Estimates, from a fitted model

Columns: ML-estimated high-frequency dielectric constant; ML-estimated formation enthalpy [eV/atom]; ML-estimated fundamental band gap [eV]; ML-estimated maximum zone-centre phonon frequency [cm^-1]
KNa2GaN2, 4.05, -0.35, 2.0, 610
AlScSe3, 6.2, -1.50, 2.1, 400
Al0.64In0.104Zn0.026Ga0.23N, 4.52, -1.22, 4.2, 800
Mg2Si3P6Se23, 5.9, -0.42, 2.2, 550
Fe2O8Zr3, 4.30, -3.03, 2.2, 720
Pb0.56Sn0.44Te, 39.4, -0.34, 0.08, 37
Co0.9108Cu0.0092O, 5.5, -1.28, 2.5, 380
Lu0.94Y0.06F3, 2.38, -4.36, 9.9, 540
Br6N6, 3.75, 0.23, 3.3, 990
CoMo2O8Rb, 3.60, -1.93, 2.2, 960
ScH3, 7.4, -0.52, 2.4, 1600
cubic gold(I) fluoride (F-43m), 4.45, -0.52, 2.3, 370
Os0.2Ru0.8S1.95, 13.7, -0.67, 1.4, 470
B1.85Al0.15O3, 2.55, -2.74, 6.9, 1600
AuF7Fe2, 2.99, -2.08, 2.6, 640
H8MgRb6, 2.78, -0.29, 4.5, 980
Nd0.3Sr1.7NiO4, 5.6, -2.36, 1.1, 680
ZnV2F12, 2.60, -2.70, 3.6, 820
Ag3CrF6, 2.84, -1.87, 3.0, 560
Si0.85Ga0.15, 14.1, 0.01, 0.75, 500
CrRbS2, 6.0, -1.16, 1.8, 350
orthorhombic O9SrTi4 (Pmmn), 5.0, -3.33, 3.2, 880
Al3Te2, 10.3, -0.37, 1.4, 370
Al0.64Tm0.026In0.104Ga0.23N, 4.55, -1.25, 4.2, 800